Calculated results with some random noise added

{"compound": "β-Si3N4", "system": "V_N-V_Si complex", "method": "approximate HSE06", "remark": "v_N–v_Si(-4) may not be converged; at or just beyond a band edge in HSE06", "-3/-4 thermodynamic level (from VBM) [eV]": 5.62}
{"compound": "θ-Al2O3", "system": "F_O-Mg_Al pair", "method": "approximate HSE06", "pair binding energy at total charge 0 [eV]": 1.4}
{"compound": "diamond cubic Si", "system": "S at a Si site next to a N_i interstitial", "method": "approximate HSE06", "binding energy (positive if they attract) (between neutral defects) [eV]": 1.65}
{"compound": "α-quartz SiO2", "system": "Sn at a Si site beside substitutional P on the Si sublattice", "method": "approximate HSE06", "binding energy (positive if they attract) (P_Si(+1) + Sn_Si(0) → P_Si–Sn_Si(+1)) [eV]": 0.36}